Estimated by a model fitted to DFT

At the surrogate HSE06 level, the Sb_Ga-Co_i pair in wurtzite GaN shows a pair binding energy for a Fermi level at the conduction band's bottom of -0.26 eV.
According to ML-estimated HSE06, N on O's site next to Sb on Al's site in α-Al2O3 has a charge-conserving binding energy for N_O(0) + Sb_Al(+2) → N_O–Sb_Al(+2) of 0.43 eV.
According to ML-predicted HSE06, C on O's site next to Mg on La's site in rhombohedral LaAlO3 (remark: shallow levels aren't counted) has a ε(+3/+1) measured down from the conduction band edge of 2.51 eV.
At the ML-predicted HSE06 level, calcium replacing a zinc atom paired with phosphorus substituting for zinc in zinc-blende ZnSe shows an energy released by the reaction Ca_Zn(0) + P_Zn(+1) → Ca_Zn–P_Zn(+1) of 0.32 eV.
According to estimated HSE06, a complex of substitutional O on the N sublattice and substitutional Y on the Al sublattice in wurtzite AlN (remark: shallow levels aren't counted) has a E(0/-1) − E_VBM of 4.95 eV.
At the surrogate HSE06 level, a nearest-neighbor pair of substitutional La on the In sublattice and Al in place of one In atom in bixbyite In2O3 shows a stabilization energy of the pair in Al_In(+1) + La_In(0) → Al_In–La_In(+1) of 0.37 eV.
According to estimated HSE06, Au on C's site next to interstitial F in diamond has an energy released by the reaction Au_C(0) + F_i(-1) → Au_C–F_i(-1) of 1.8 eV.
According to surrogate HSE06, interstitial F next to interstitial Li in wurtzite ZnO has a E_B (neutral) of 2.77 eV.
According to estimated r2SCAN, Cr atom at an interstitial site, q = +2 in ZnTe [F-43m] (zinc-blende) has a migration enthalpy of 0.75 eV.
According to ML-predicted HSE06, In on C's site next to a vacancy of Si in 4H-SiC (remark: shallow levels aren't counted) has a ε(-2/-3) above the valence band maximum of 3.03 eV.
According to ML-r2SCAN, interstitial Lu with charge +3 in InP (zinc-blende) has a diffusion barrier of 1.59 eV.
At the ML-HSE06 level, the nearest-neighbour pair of interstitial O and one F atom in place of a host O atom in α-quartz SiO2 [P3221] (remark: shallow levels aren't counted) shows a location of ε(+1/0) above the valence band edge of 1.49 eV.
According to ML-HSE06, an interstitial Cu atom in the first coordination shell of a single Li interstitial in monoclinic HfO2 has a binding energy (Fermi level at mid-gap) of 0.01 eV.
At the estimated HSE06 level, a complex of Y in place of one Si atom and a F_i interstitial in silicon shows a binding energy, neutral complex from neutral partners of 1.99 eV.
According to estimated HSE06, an In_Ga substitution next to Ta replacing a Ga atom in β-Ga2O3 (remark: shallow levels aren't counted) has a +2/+1 thermodynamic level (from VBM) of 3.31 eV.
According to ML-predicted HSE06, the Re_Be substitutional defect directly beside the B_Be substitutional defect in wurtzite BeO has a binding energy (positive if they attract) (B_Be(+1) + Re_Be(+2) → B_Be–Re_Be(+3)) of -1.12 eV.
According to ML-estimated HSE06, a complex of Re in place of one Zn atom and Y at a Zn site in zinc-blende ZnS [F-43m] (remark: shallow levels aren't counted) has a +2/+1 ionization level above the VBM of 1.94 eV.
According to estimated r²SCAN, vanadium migration by the interstitial mechanism in SnO2 [P42/mnm] (rutile, charge +5) has a migration barrier of 0.64 eV.
According to surrogate HSE06, the nearest-neighbour configuration of Sn on the Si sublattice and a single Ru atom replacing Si in SiGe, ordered as zinc blende (the real alloy is random) has a binding energy, neutral complex from neutral partners of 0.1 eV.
At the surrogate r2SCAN level, In on interstitial sites carrying total charge +3 in ZrO2 (tetragonal) shows a kinetic barrier to long-range diffusion of 2.14 eV.
According to estimated HSE06, a nearest-neighbor pair of a F interstitial and a W atom occupying a Ti site in anatase (TiO2) (remark: shallow levels aren't counted) has a ε(+1/0) referenced to the valence band edge of 3.26 eV.
According to ML-predicted HSE06, the Y_Mo-V_S pair in molybdenite (MoS2) [P63/mmc] (remark: shallow levels aren't counted) has a ε(0/-1) referenced to the valence band edge of 0.08 eV.
At the ML-estimated r2SCAN level, interstitial Re diffusion in InGaZnO4 [P2/m] (ordered crystalline, charge +4) shows a long-range migration barrier of 1.36 eV.
According to surrogate HSE06, Ga on the Hf sublattice and one S atom in place of a host O atom side by side in Hf0.5Zr0.5O2 in hafnia's polar orthorhombic form, with Hf and Zr in alternate (001) planes has a neutral binding energy of 2.07 eV.
According to ML-predicted HSE06, the Ba_Ga-K_i complex in zinc-blende GaAs (remark: shallow levels aren't counted) has a +1/0 level below the conduction band minimum of 1.26 eV.
At the ML-estimated HSE06 level, a Ni atom at an interstitial site beside an extra, interstitial Na atom in h-BN (remark: shallow levels aren't counted) shows a position of the +1/0 level above the VBM of 3.92 eV.
According to ML-predicted HSE06, a vacancy of O next to interstitial vanadium (V, which isn't a vacancy) in ceria (CeO2) [Fm-3m] (remark: shallow levels aren't counted) has a transition level above valence band (+1/0) of 3.11 eV.
At the ML-HSE level, a defect pair of a substitutional vanadium atom and a beryllium interstitial defect in alpha-Ge shows a binding energy E_b (energy cost of separating the pair) for (vanadium_Ge-Be_i)[+] from vanadium_Ge[+] + Be_i[0] of 1.24 eV.
According to ML-HSE06, a nearest-neighbor pair of phosphorus on the oxygen site and substitutional germanium on the lanthanum sublattice in hexagonal La2O3 has an equilibrium binding energy at the conduction band's bottom of 0.81 eV.
According to surrogate HSE06, Cl on O's site next to F on O's site in rock-salt MgO has a reaction energy gain for Cl_O(+1) + F_O(+1) → Cl_O–F_O(+2) of -0.3 eV.
At the ML-HSE06 level, a Fe interstitial beside substitutional Se on the S sublattice in bulk 2H-WS2 (remark: shallow levels aren't counted) shows a +1/0 ionization level above the VBM of 1.22 eV.
At the ML-estimated HSE06 level, one Ti atom in place of a host Al atom with a single F atom replacing As as its nearest neighbour in zinc-blende AlAs shows a complex binding energy for total charge -2 of 0.98 eV.